formula  space group  functional  estimated bandgap [eV]
orthorhombic YbYS3  Cmcm  ML-DFT (r2SCAN)  0.03
rhombohedral Zr3CS3  R3m  ML-DFT (r2SCAN)  0.00